Estimates for ideal, clean interfaces

{"formula": "Li2S (111)/YTaO4 (010)", "xc": "surrogate r2SCAN+rVV10", "work of separation (WoS) [J/m^2]": 0.8}
{"formula": "Pm-3m YPt3(110) on Pnma SrZnO2(001)", "xc": "surrogate r2SCAN+rVV10", "remark": "this method failed a lab check: work of separation", "work of separation (WoS) [J/m^2]": 2.2}
{"formula": "PdCu3 (110)/TmTl (100)", "xc": "surrogate r2SCAN+rVV10", "work of separation (WoS) [J/m^2]": 3.5}
{"formula": "HfRu (100)/YB4 (001)", "xc": "surrogate r2SCAN+rVV10", "work of separation (WoS) [J/m^2]": 5.9}
{"formula": "I4/m Ti4O5(001) on Fd-3m HfW2(111)", "xc": "surrogate r2SCAN+rVV10", "work of separation (WoS) [J/m^2]": 3.5}
{"formula": "In (110)/HfIr3 (100)", "xc": "surrogate r2SCAN+rVV10", "work of separation (WoS) [J/m^2]": 3.6}
{"formula": "LaCd (110)/YPt3 (110)", "xc": "surrogate r2SCAN+rVV10", "work of separation (WoS) [J/m^2]": 4.3}
{"formula": "NiB (010)/ZnRh2O4 (110)", "xc": "surrogate r2SCAN+rVV10", "remark": "this method failed a lab check: work of separation", "work of separation (WoS) [J/m^2]": 2.5}
{"formula": "Ni2In3 (0001)/V3Ge (111)", "xc": "surrogate r2SCAN+rVV10", "work of separation (WoS) [J/m^2]": 2.9}
{"formula": "Pt2Te3 (0001)/ThSe (100)", "xc": "surrogate r2SCAN+rVV10", "work of separation (WoS) [J/m^2]": 1}
{"formula": "SiO2 (101) (I-42d)/Rb2P3 (001)", "xc": "surrogate r2SCAN+rVV10", "work of separation (WoS) [J/m^2]": 1}
{"formula": "Al (100)/Gd2Ti2O7 (100)", "xc": "surrogate r2SCAN+rVV10", "remark": "this method failed a lab check: work of separation", "work of separation (WoS) [J/m^2]": 1.4}
{"formula": "FeNi3 (111)/TaNi3 (001)", "xc": "surrogate r2SCAN+rVV10", "work of separation (WoS) [J/m^2]": 4.8}
{"formula": "Fd-3m YIr2(111) on P63/mmc TaS2(0001)", "xc": "surrogate r2SCAN+rVV10", "work of separation (WoS) [J/m^2]": 2.5}
{"formula": "Gd2BiO2 (001)/La4Ti3O12 (10-14)", "xc": "surrogate r2SCAN+rVV10", "remark": "this method failed a lab check: work of separation", "work of separation (WoS) [J/m^2]": 2.1}
{"formula": "Cr3Si (111)/ZrTe2 (0001)", "xc": "surrogate r2SCAN+rVV10", "work of separation (WoS) [J/m^2]": 1.6}
{"formula": "interface between Ag (111) and B-terminated MoB2 (0001)", "xc": "surrogate r2SCAN+rVV10", "remark": "this method has passed no lab check, and failed one on pairs that react", "interfacial cleavage energy [J/m^2]": 2.2}
{"formula": "NbGa3 (001)/rhombohedral MoS2 (0001)", "xc": "surrogate r2SCAN+rVV10", "remark": "this method failed a lab check: work of separation", "work of separation (WoS) [J/m^2]": 0.8}
{"formula": "interface between Cd (0001) and MoB (112)", "xc": "surrogate r2SCAN+rVV10", "remark": "this method has passed no lab check, and failed one on pairs that react", "interfacial cleavage energy [J/m^2]": 1.9}
{"formula": "YCu5 (10-10)/TiAl3 (112)", "xc": "surrogate r2SCAN+rVV10", "work of separation (WoS) [J/m^2]": 2.7}
{"formula": "Pnma ThS2(001) on P63mc CdSe(11-20)", "xc": "surrogate r2SCAN+rVV10", "work of separation (WoS) [J/m^2]": 0.5}
{"formula": "Cr (110)/LaOBr (001)", "xc": "surrogate r2SCAN+rVV10", "remark": "this method failed a lab check: work of separation", "work of separation (WoS) [J/m^2]": 0.6}
{"formula": "I4/mcm Hf2Ge(211) on P6/mmm TiB2(10-12)", "xc": "surrogate r2SCAN+rVV10", "work of separation (WoS) [J/m^2]": 4.3}
{"formula": "Pm-3n Nb3Pt(110) on P4/nmm LaOF(100)", "xc": "surrogate r2SCAN+rVV10", "remark": "this method failed a lab check: work of separation", "work of separation (WoS) [J/m^2]": 1.9}
{"formula": "HfB2 (10-11)/TaNi3 (100)", "xc": "surrogate r2SCAN+rVV10", "work of separation (WoS) [J/m^2]": 4.4}
{"formula": "Zr2Se (010)/hexagonal MoTe2 (0001)", "xc": "surrogate r2SCAN+rVV10", "remark": "this method failed a lab check: work of separation", "work of separation (WoS) [J/m^2]": 1.1}
{"formula": "WC (10-10)/NiSi2 (110)", "xc": "surrogate r2SCAN+rVV10", "work of separation (WoS) [J/m^2]": 3}
{"formula": "MoGe2 (001)/CaAg (010)", "xc": "surrogate r2SCAN+rVV10", "work of separation (WoS) [J/m^2]": 2.1}
{"formula": "F-43m ZnTe(100) on F-43m ScPtSb(110)", "xc": "surrogate r2SCAN+rVV10", "work of separation (WoS) [J/m^2]": 0.9}
{"formula": "Fe(110) on RuO2(101) (rutile structure)", "xc": "surrogate r2SCAN+rVV10", "remark": "this method has passed no lab check, and failed one on pairs that react", "interfacial cleavage energy [J/m^2]": 3.8}
{"formula": "R3m Sb2TeSe2(0001) on Fm-3m SnF3(111)", "xc": "surrogate r2SCAN+rVV10", "work of separation (WoS) [J/m^2]": 0.2}
{"formula": "RuAl2 (101)/PbBr2 (001)", "xc": "surrogate r2SCAN+rVV10", "work of separation (WoS) [J/m^2]": 0.7}